Properties predicted by machine learning for materials that may not exist (not calculations).

SrZn7 (Fm-3m) was studied in ML-r²SCAN, where its predicted electronic band gap equals 0.00 eV.
Within ML-r²SCAN, PdRhSn2Sr (I-4m2) is found to have a predicted electronic band gap of 0.00 eV.
Al4Ce2Ge2Ni (I4/mmm) was studied in ML-r²SCAN, where its predicted electronic band gap equals 0.00 eV.
CoGe2La (Cmcm) was studied in ML-r2SCAN+rVV10, where its predicted electronic band gap equals 0.00 eV.
Al2As2H3NaO10 (P21/c) was studied in ML-r²SCAN, where its predicted electronic band gap equals 4.77 eV.
GePdSm (Pnma) was studied in ML-r²SCAN (remark: 4f levels left out), where its predicted electronic band gap equals 0.00 eV.
Within ML-r²SCAN, Li2Mg15N2 (P3m1) is found to have a predicted electronic band gap of 0.00 eV.
La2MgAl3 (R-3m) was studied in ML-r²SCAN, where its predicted electronic band gap equals 0.00 eV.